Rough figures, taken from calculations and perturbed at random

With approximate HSE06, we obtain for In replacing a Cd atom next to P replacing a Te atom in zinc-blende CdTe a binding energy (positive if they attract) (between neutral defects) of 1.6 eV.